Machine-learning estimates, not calculations

Within ML-estimated HSE06, the La_Ga–Zr_Ga pair in hexagonal gallium mononitride is found to have a pair binding energy (Fermi level at the conduction band minimum, energy released on pairing) of 0.11 eV.
Within ML-HSE06, the B_Al–Cd_Al pair in wurtzite aluminium nitride is found to have a pair binding energy (B_Al⁺ + Cd_Al⁰ → (B_Al–Cd_Al)⁺, energy released on pairing) of 0.45 eV.